These calculated values have been blurred a little, so none is exact

| Formula | Case | Theory | Remark | Result |
|---|---|---|---|---|
| wurtzite GaN | complex of Mn in place of one Ga atom and an extra, interstitial F atom | approximate HSE06 | Mn_Ga–F_i can rearrange into a lower defect | location of ε(+2/+1) above the valence band edge 0.49 eV |
| cubic CaF2 | Y on Ca's site next to a vacancy of F | approximate HSE06 | - | ε(+2/+1) referenced to the valence band edge 7.01 eV |
| silicon | Cu at an interstitial site with Sn substituting for Si as its nearest neighbour | approximate HSE06 | - | +1/0 level, VBM-referenced 0.66 eV |
| 4H-SiC | O_C-V_Si pair | approximate HSE06 | - | +1/0 level relative to the VBM 0.81 eV |